A fitted model's guesses for materials that may not exist (not first-principles results)

[ML-HSE06] Hg3V2O3S4 (P63): predicted electronic band gap = 1.73 eV
[ML-r2SCAN] Nb3La electrode on a-ZrO2, with 2 O/nm² at the interface (remark: a learned potential made the glass): unrelaxed W_ad = 3.51 J/m^2
[ML-r2SCAN with hybrid band edges] a-B2Sr2O5/4H-SiC gate stack (remark: a learned potential made the glass; this method failed a lab check): CBO (B2Sr2O5 relative to 4H-SiC) = 0.64 eV
[ML-r2SCAN+rVV10] Ba4Sr2HfZr2Po12 (Cm): shear modulus of elasticity = 16.3 GPa
[ML-r2SCAN+U] (010) Sr2LaUO6 surface (P21/c): IP = 3.99 eV
[ML-r2SCAN+U and HSE06] Sr2ScAl3O8 (P21): ε_∞ = 2.91
[ML-r2SCAN+U+rVV10] Mn6O13 (C2/m): bulk modulus = 89 GPa
[ML-r2SCAN] HfRhAs (F-43m): formation enthalpy = -1.08 eV/atom
[ML-r2SCAN] Sc4MnN5 (I4/mmm), neutral nitrogen vacancy defect, N-rich growth conditions: formation enthalpy = 1.32 eV
[ML-r2SCAN with HSE06 band edges] Sr3(BO3)P (P63/mmc), nitrogen dopant on a phosphorus site (remark: further charges may be stable): charge-state transition level (0/-) referenced to the VBM = 2.65 eV
[ML-r2SCAN] SrNiGa3 (P63/mcm): resistivity ρ at 300 K = 27.7 uOhm cm
[ML-r2SCAN] SrLaSc2 (Cmcm): Drude plasma energy ħΩ_p = 1.80 eV
[ML-r2SCAN+rVV10] amorphous Sn0.64Si0.36Ox (remark: a learned potential made the glass): per-atom formation energy = -2.12 eV/atom
[ML-r2SCAN+rVV10] monolayer MoTe2 on TiSe2: work per unit area to rigidly separate the interface = 0.30 J/m^2
[ML-r2SCAN] TiTaAlMg (P63mc): shear modulus of elasticity = 59 GPa
[ML-r2SCAN+rVV10] Mg2CdTe3 (P42/mnm): electron band mass = 0.212 m_0